Machine-learning estimates, not calculations

Q: What does surrogate r2SCAN+rVV10 give for Fm-3m KCl(100) on Fm-3m LiI(110)?
A: The work of separation W_sep is 0.2 J m-2.

Task: estimate the surrogate r2SCAN+rVV10 result for the orthorhombic YSi (010)/cubic PdAs2 (111) interface.
Answer: work of separation W_sep 2.7 J m-2

Q: What does surrogate r2SCAN+rVV10 give for the tetragonal Y2Ge2O7 (001)/orthorhombic ScAlN2 (010) [wurtzite (10-10)] interface?
A: The work of separation W_sep is 2 J m-2.

Q: What does surrogate r2SCAN+rVV10 give for the cubic LaSe (100)/cubic AlSb (110) interface (remark: this method failed a lab check: work of separation)?
A: The work of separation W_sep is 1 J m-2.

Q: What does surrogate r2SCAN+rVV10 give for the rhombohedral Ba2BiSbO6 (0001)/6H SiC (0001)B interface?
A: The work of separation W_sep is 2.7 J m-2.

Q: What does surrogate r2SCAN+rVV10 give for the trigonal Sc2C (01-11)/tetragonal In (101) interface?
A: The work of separation W_sep is 1.7 J m-2.

Task: estimate the surrogate r2SCAN+rVV10 result for Im-3m Ra(110) on Fm-3m HfO2(110) (remark: this method failed a lab check: work of separation).
Answer: work of separation W_sep 1 J m-2

Q: What does surrogate r2SCAN+rVV10 give for P-6m2 ZrTe(10-10) on Pna21 MgGeN2(010) (remark: this method failed a lab check: work of separation)?
A: The work of separation W_sep is 0.6 J m-2.

Task: estimate the surrogate r2SCAN+rVV10 result for the tetragonal CdSnP2 (110)/tetragonal Na2HgO2 (110) interface.
Answer: work of separation W_sep 0.5 J m-2

Task: estimate the surrogate r2SCAN+rVV10 result for the tetragonal Ta5Ge3 (101)/tetragonal Mo5Si3 (101) interface.
Answer: work of separation W_sep 5.6 J m-2

Task: estimate the surrogate r2SCAN+rVV10 result for the rhombohedral Y2C (10-14)/cubic Li (110) interface.
Answer: work of separation W_sep 1.1 J m-2

Task: estimate the surrogate r2SCAN+rVV10 result for the Ta (110)/WO3 (010) interface (remark: this method failed a lab check: a work of adhesion's change between two substrates).
Answer: work of separation W_sep 2.9 J m-2

Q: What does surrogate r2SCAN+rVV10 give for the orthorhombic SrNbO3 (101)/orthorhombic SrRuO3 (010) interface?
A: The work of separation W_sep is 3.9 J m-2.

Task: estimate the surrogate r2SCAN+rVV10 result for the hexagonal Zr5Ge3 (10-10)/cubic Rh2P (100) interface.
Answer: work of separation W_sep 5 J m-2

Task: estimate the surrogate r2SCAN+rVV10 result for P63/mmc Ta2AlC(0001) on P21/c Pd7Se2(10-1).
Answer: work of separation W_sep 4.7 J m-2

Q: What does surrogate r2SCAN+rVV10 give for the Zr (0001)/SrMoO4 (112) interface (remark: this method failed a lab check: a work of adhesion's change between two substrates)?
A: The work of separation W_sep is 2.5 J m-2.